Approximate values from a learned model for possibly hypothetical materials (not first-principles results):

Formula & Space group & Method & B$_{0}$ [GPa] \\
\hline
Bi$_{2}$HgPdO$_{6}$ & R3 & ML-r²SCAN+U & 102 \\
InGeBiO$_{6}$ & P$\bar{3}$1c & ML-DFT-r2SCAN & 167 \\
HoN$_{2}$ & I4/mmm & ML-DFT-r2SCAN & 139 \\
Ca$_{2}$Mn$_{2}$Co$_{3}$O$_{10}$ & Ima2 & ML-r²SCAN+U & 149 \\
BaAuAl6 & P4/mmm & ML-DFT-r2SCAN & 71 \\
Hf$_{7}$Ta$_{2}$Mn$_{3}$Ga$_{4}$ & P1 & ML-DFT-r2SCAN & 127 \\
Zn$_{2}$Ti$_{3}$O$_{8}$ & P3 & ML-DFT-r2SCAN & 170 \\
La$_{5}$Sc$_{5}$Cu$_{2}$Ir$_{4}$Pd$_{6}$ & P4/nmm & ML-DFT-r2SCAN & 101 \\
Cd$_{2}$SrCaS$_{4}$ & P2/m & ML-r²SCAN+rVV10 & 68 \\
MgHf$_{4}$Ru$_{5}$ & P4/mmm & ML-DFT-r2SCAN & 187 \\
K$_{3}$NaSi$_{2}$Ir$_{8}$Pd$_{12}$ & P$\bar{6}$m2 & ML-DFT-r2SCAN & 102 \\
CaMo$_{3}$(BO$_{3}$)$_{4}$ & C2 & ML-r²SCAN+U & 166 \\